CdTe (001)/ZrC interface | ML-r2SCAN | interfacial energy 0.62 J m-2
Nb3Te on Si(111), with segregated Ge | ML-r2SCAN | interfacial energy 0.34 J m-2
TiOs on GaN(000-1) | ML-r2SCAN | interfacial energy 2.05 J m-2
O-terminated diamond (110)/Ta2Si interface | ML-r2SCAN | interfacial energy -2.09 J m-2